Predictions of a model fitted to DFT for possibly hypothetical materials (not calculations)

TiTa2Rh9 (P2/c) | ML-r²SCAN | ΔH_f: -0.64 eV/atom
NiMn2 (Pna21) | ML-optB88-vdW | ΔH_f: 0.03 eV/atom